Be(0001) coating on CoSi₂(110) by ML-r2SCAN+rVV10 (remark: this method failed a lab check) => work of separation 3.15 J/m²
Mo(110) on VC(110) (rock salt structure) by ML-r2SCAN+rVV10 (remark: this method failed a lab check) => work of separation 5.59 J/m²
Sb(0001) coating on ZrSi(210) by ML-r2SCAN+rVV10 (remark: this method failed a lab check) => work of separation 0.95 J/m²
Nb(110) on Ni2Si(100) (Co2Si structure) by ML-r2SCAN+rVV10 (remark: this method failed a lab check) => work of separation 4.33 J/m²
Li(110) coating on Hf-ended HfB₂(0001) by ML-r2SCAN+rVV10 (remark: this method failed a lab check) => work of separation 2.15 J/m²
Rh(001) coating on N-ended Ta₂N(−12−11) by ML-r2SCAN+rVV10 (remark: this method failed a lab check) => work of separation 4.66 J/m²
Tl(0001) coating on β-silicon nitride-structured Si₃N₄(0001) by ML-r2SCAN+rVV10 (remark: this method failed a lab check) => work of separation 0.72 J/m²
Sn(100) coating on B-ended TiB₂(0001) by ML-r2SCAN+rVV10 (remark: this method failed a lab check) => work of separation 2.27 J/m²
CuZn(110) coating on rutile-structured GeO₂(110) by ML-r2SCAN+rVV10 (remark: this method failed a lab check) => work of separation 1.20 J/m²
Au(111) on Y2SiO5(−111) (X2 oxyorthosilicate structure) by ML-r2SCAN+rVV10 (remark: this method failed a lab check) => work of separation 0.81 J/m²
Os(0001) coating on ThO₂(110) by ML-r2SCAN+rVV10 (remark: this method failed a lab check) => work of separation 1.14 J/m²
Pt₃Sn(111) coating on VC(110) by ML-r2SCAN+rVV10 (remark: this method failed a lab check) => work of separation 3.61 J/m²
Al(001) coating on Ti-ended Ti₂SnC(0001) by ML-r2SCAN+rVV10 (remark: this method failed a lab check) => work of separation 3.96 J/m²
Cu(001) coating on Al-ended Ti₂AlC(0001) by ML-r2SCAN+rVV10 (remark: this method failed a lab check) => work of separation 3.42 J/m²
Cd(0001) coating on CaWO₄(112) by ML-r2SCAN+rVV10 (remark: this method failed a lab check) => work of separation 0.39 J/m²
Ta(110) coating on LaAlO₃(10−10) by ML-r2SCAN+rVV10 (remark: this method failed a lab check) => work of separation 1.84 J/m²
Sb(0001) coating on RhSi(001) by ML-r2SCAN+rVV10 (remark: this method failed a lab check) => work of separation 0.97 J/m²
Fe(110) coating on O-ended PtCoO₂(0001) by ML-r2SCAN+rVV10 (remark: this method failed a lab check) => work of separation 4.09 J/m²
Ga(010) coating on CaF₂(110) by ML-r2SCAN+rVV10 (remark: this method failed a lab check) => work of separation 0.37 J/m²
Cd(0001) coating on YB₆(111) by ML-r2SCAN+rVV10 (remark: this method failed a lab check) => work of separation 0.89 J/m²
Be(0001) coating on CaZrO₃(001) by ML-r2SCAN+rVV10 (remark: this method failed a lab check) => work of separation 1.41 J/m²
Ag(111) coating on GaN(10−10) by ML-r2SCAN+rVV10 (remark: this method failed a lab check) => work of separation 1.41 J/m²
Ti(0001) coating on V₂C(111) by ML-r2SCAN+rVV10 (remark: this method failed a lab check) => work of separation 4.67 J/m²
Ca(001) coating on B-ended Ta₂B(001) by ML-r2SCAN+rVV10 (remark: this method failed a lab check) => work of separation 2.14 J/m²
Cu₃Au(111) coating on B-ended TiB₂(0001) by ML-r2SCAN+rVV10 (remark: this method failed a lab check) => work of separation 3.57 J/m²
CuZn(110) coating on C-ended W₂C(110) by ML-r2SCAN+rVV10 (remark: this method failed a lab check) => work of separation 2.49 J/m²
CuPd(110) on C(0001) (graphite structure) by ML-r2SCAN+rVV10 (remark: this method failed a lab check) => work of separation 0.57 J/m²
Sr(111) coating on TiO2-ended BaTiO₃(001) by ML-r2SCAN+rVV10 (remark: this method failed a lab check) => work of separation 2.21 J/m²
Re(0001) coating on SrHfO₃(001) by ML-r2SCAN+rVV10 (remark: this method failed a lab check) => work of separation 1.68 J/m²
Pd(001) coating on B-ended ZrB₂(0001) by ML-r2SCAN+rVV10 (remark: this method failed a lab check) => work of separation 4.92 J/m²
Re(0001) on VB(101) (CrB structure) by ML-r2SCAN+rVV10 (remark: this method failed a lab check) => work of separation 5.06 J/m²
Ag(111) coating on SrMoO₄(001) by ML-r2SCAN+rVV10 (remark: this method failed a lab check) => work of separation 0.50 J/m²